Estimates for ideal, clean interfaces

| Compound | Functional | Remark | Work of separation [J/m²] |
|---|---|---|---|
| Au(100)/Sb2Se3(101) | ML-predicted r2SCAN+rVV10 | this method failed a lab check: work of separation | 0.87 |
| ThSe(100)/AlB2(10-12) | ML-predicted r2SCAN+rVV10 | - | 2.46 |